Output of a DFT surrogate for possibly hypothetical materials (not simulated directly).

At the ML-r²SCAN level, SnIn2MgP4 (space group I-42m) shows an electronic dielectric constant of 8.8.

At the ML model of a learned potential level, glassy Al0.64Si0.22Y0.14O1.61 shows a density of 3.13 g/cm^3.